Estimates for ideal, clean interfaces

| Formula | Method | Remark | Ideal work of separation [J m-2] |
|---|---|---|---|
| I4/mcm Ta2Si(112) on Im-3m Nb(110) | ML-r²SCAN+rVV10 | - | 4.44 |
| potassium hexachlorostannate (110) deposited on copper indium sulfide (110) | ML-r²SCAN+rVV10 | - | 0.25 |
| Ca(111) on Ti2N(101) (anti-rutile structure) | ML-r²SCAN+rVV10 | this method has passed no lab check, and failed one on pairs that react | 1.76 |
| R-3m PtCoO2(01-12) on Fm-3m Pb(111) | ML-r²SCAN+rVV10 | - | 1.56 |
| zirconium nitride (100) deposited on hafnium oxide (010) [Pbca] | ML-r²SCAN+rVV10 | this method failed a lab check: work of separation | 1.95 |
| magnesium carbonate (10-14) deposited on silver metasilicate (001) | ML-r²SCAN+rVV10 | - | 0.75 |
| tin diselenide (0001) deposited on antimony telluride (0001) | ML-r²SCAN+rVV10 | - | 0.25 |
| Pmmn Cu3Ge(001) on P4/nmm CuMnAs(001) | ML-r²SCAN+rVV10 | - | 2.87 |